Estimates, from a fitted model

Columns: ML-estimated a lattice parameter [nm]; ML-estimated coefficient of thermal conductivity [W/(m K)]; ML-estimated ΔH_f [eV/atom]; ML-estimated temperature of fusion [kelvin]; ML-estimated highest phonon frequency [wavenumbers]
R-3 MgC2Se2O6F6 is 0.648, 1.5, -1.70, 470, 1300
cubic GdK3O3 (I-43m) is 0.970, 1.8, -2.29, 1300, 460
F-43m Ga2S0.83Te2.17 is 0.928, 1.7, -0.64, 1100, 350
cubic VCu13Si3S16 (P-43n) is 0.682, 2.3, -0.55, 1300, 520
tetragonal TmNiMg (P42/mmc) is 0.725, 20, -0.31, 1100, 270
rhombohedral Na2CoMoO4 (R-3m) is 0.3582, 4.7, -1.90, 1400, 700
trigonal Sr3Ta2Hg0.1Ni0.9O9 (P-3m1) is 0.5183, 2.4, -3.06, 2300, 870
P6322 RbEuInF6 is 0.772, 1.6, -3.33, 1100, 480
Ia-3d Rb3Ag3Cr2F12 is 1.109, 0.76, -2.51, 990, 570
tetragonal NaLaSeO (P4/nmm) is 0.4215, 2.9, -2.58, 1600, 430
hexagonal YNi0.2Co3.8Si (P6/mmm) is 0.5280, 13, -0.44, 1600, 360
F-43m Er4CdRh is 1.376, 0.9, -0.51, 1300, 190
tetragonal SmGaGe (I41md) is 0.4154, 2.5, -0.74, 1500, 250
cubic IrFe3 (Pm-3m) is 0.3456, 32, -0.07, 1800, 270
P-43m Ag3NbS4 is 0.632, 1.2, -0.53, 1100, 410
Fd-3m CsTaWS6 is 1.061, 1.2, -0.94, 1200, 520
R-3c In1.9Fe0.1O3 is 0.718, 7.8, -1.87, 1900, 640
cubic Cs4Co2C (Fd-3m) is 1.058, 0.80, 0.06, 680, 550
hexagonal Ce2Ge3Te (P6/mmm) is 0.5203, 2.9, -0.97, 1700, 220
trigonal Cu0.1HfSe0.6S1.4 (P-3m1) is 0.4054, 3.2, -1.64, 1700, 340
P63mc Na3Sr3AlP4 is 0.931, 1.8, -0.97, 1400, 380
tetragonal CuCr0.9Al0.1Te2 (I-42d) is 0.660, 1.8, -0.30, 1100, 290
cubic TbRb (Pm-3m) is 0.4810, 10, 0.19, 790, 110
hexagonal ZnPd6S2 (P-62m) is 0.654, 9, -0.35, 1300, 330
cubic Nd3.07NiIn1.93 (F-43m) is 0.990, 4.6, -0.55, 1200, 170
cubic Mg13Sc (Fm-3c) is 1.113, 45, -0.03, 880, 300
cubic Rb2Mn2Be3F12 (P213) is 0.855, 1.6, -3.29, 970, 830
rhombohedral AlZn2NCl2O3F4 (R32) is 0.871, 1.2, -2.01, 710, 1400
tetragonal SmBiS2O (P4/nmm) is 0.3984, 1.9, -1.82, 1500, 450
rhombohedral samarium oxide fluoride is 0.3989, 5.2, -4.18, 2400, 470
tetragonal LiPb2Br5 (I4/mcm) is 0.781, 0.38, -1.16, 690, 220
P4/mmm KNa4S3 is 0.5878, 2.3, -1.23, 1100, 270